Estimates, from a fitted model

At 300 K, EuTe₀.₉₅Se₀.₀₅ has an ML-estimated elastic constant C12 of 8 GPa.